Estimated by a model fitted to DFT

We ran surrogate r²SCAN+rVV10 on P-3m1 Ni2In3(0001) on Cmc21 K2Se3(110) (remark: this method failed a lab check: work of separation) and found that its W_sep is 1.26 J m-2.
We ran surrogate r²SCAN+rVV10 on R-3c Ti2O3(11-20) on Fm-3m La(111) and found that its W_sep is 2.04 J m-2.
We ran surrogate r²SCAN+rVV10 on TiH2(101) on a Hf5Ge3(10-10) substrate and found that its W_sep is 2.98 J m-2.
When NaCl(100) on a CaSe(100) substrate is calculated with surrogate r²SCAN+rVV10, the W_sep is 0.27 J m-2.